Estimated by a model fitted to DFT

Compound; Space group; Case; Method; Remark; Result
GaAs; -; tellurium–lithium complex (TeAs–LiGa); ML-predicted HSE; -; complex binding energy (Li_Ga′′ + Te_As• ⇌ (Li_Ga-Te_As)′, positive = bound) 0.98 eV
monoclinic ZrO₂; P2₁/c; hydrogen–sodium complex (Hᵢ–Na_Zr); estimated HSE; -; complex binding energy (Na_Zr′′′ + Hᵢ• ⇌ (Na_Zr-Hᵢ)′′, positive = bound) 1.19 eV
alpha-quartz SiO₂; P3₂21; carbon–beryllium complex (CO–BeSi); ML-predicted HSE; -; complex binding energy (Be_Si× + C_O× ⇌ (Be_Si-C_O)×, positive = bound) 5.38 eV
cubic Y₂O₃; -; oxygen–gallium complex (Oᵢ–Ga_Y); ML-predicted HSE; -; complex binding energy (Ga_Y• + Oᵢ• ⇌ (Ga_Y-Oᵢ)••, positive = bound) 0.91 eV
ZrSiO4; I41/amd; Zn on Zr's site next to Zn on Zr's site; ML-estimated HSE; -; complex binding energy (Zn_Zr′′ + Zn_Zr′′ ⇌ (Zn_Zr-Zn_Zr)′′′′, positive = bound) -1.02 eV
4H-SiC; P63mc; Sb on C's site next to interstitial Li; surrogate HSE; -; complex binding energy (Sb_C• + Liᵢ′ ⇌ (Sb_C-Liᵢ)×, positive = bound) 1.19 eV
BN; F-43m; N on B's site next to a vacancy of N; ML-estimated HSE; -; complex binding energy (N_B× + V_N′ ⇌ (N_B-V_N)′, positive = bound) 4.2 eV
Si; -; carbon at an interstitial site adjacent to substitutional vanadium; estimated HSE; -; complex binding energy (neutral defects, positive = bound) 1.31 eV
anatase TiO₂; -; lithium–fluorine complex (Liᵢ–Fᵢ); surrogate HSE; -; complex binding energy (Fᵢ′ + Liᵢ• ⇌ (Fᵢ-Liᵢ)×, positive = bound) 0.3 eV
sinoite (Si₂N₂O); -; tantalum–carbon complex (TaSi–CSi); ML-predicted HSE; shallow levels aren't counted; charge-state transition level (1−/2−) referenced to the VBM 5.67 eV
monoclinic HfO2; P21/c; B on Hf's site next to interstitial Na; ML-estimated HSE; shallow levels aren't counted; charge-state transition level (1−/2−) referenced to the VBM 5.08 eV
MgO; Fm-3m; Sr on Mg's site next to interstitial Ni; estimated HSE; shallow levels aren't counted; charge-state transition level (2+/1+) referenced to the VBM 2.27 eV
ZnO; -; cobalt hopping between interstitial positions, q=0; surrogate r²SCAN; -; migration barrier 0.45 eV
rutile SnO₂; P4₂/mnm; silicon–iron complex (SiO–FeSn); ML-HSE; -; complex binding energy (Fe_Sn× + Si_O× ⇌ (Fe_Sn-Si_O)×, positive = bound) 1.1 eV
cubic diamond (C); -; hydrogen at an interstitial site adjacent to substitutional vanadium; ML-predicted HSE; -; complex binding energy (neutral defects, positive = bound) 1.9 eV
AlN; -; lithium–carbon complex (LiAl–CAl); ML-predicted HSE; -; complex binding energy (C_Al• + Li_Al′ ⇌ (C_Al-Li_Al)×, positive = bound) 1.44 eV
zinc-blende Si₀.₅Ge₀.₅; -; phosphorus–oxygen complex (PGe–OGe), ordered alloy; surrogate HSE; -; complex binding energy (O_Ge′′ + P_Ge• ⇌ (O_Ge-P_Ge)′, positive = bound) 1.12 eV
InGaZnO4; P2/m; Al on Ga's site next to Sr on Ga's site, an ordered alloy; ML-HSE; -; complex binding energy (Al_Ga× + Sr_Ga× ⇌ (Al_Ga-Sr_Ga)×, positive = bound) 0.13 eV
rock-salt ZrN; Fm-3m; vacancy-assisted diffusion of substitutional niobium on zirconium sites; estimated r²SCAN; -; migration barrier 4.38 eV
Ge; Fd-3m; Ta migration by the vacancy mechanism, diamond-cubic, on Ge's site, paired with a vacancy of Ge, charge -2; estimated r²SCAN; -; migration barrier 1.42 eV
ZnSe; -; phosphorus hopping between interstitial positions, q=+3; ML-estimated r²SCAN; -; migration barrier 1.22 eV
rhombohedral LaAlO₃; R-3c; germanium hopping between interstitial positions, q=+2; surrogate r²SCAN; -; migration barrier 1.62 eV
CdTe; -; vacancy-assisted diffusion of substitutional titanium on cadmium sites, q=0; ML-estimated r²SCAN; -; migration barrier 1.33 eV
LiTaO3; R3c; S migration by the vacancy mechanism, rhombohedral, on O's site, paired with a vacancy of O, charge 0; estimated HSE; -; migration barrier 3.94 eV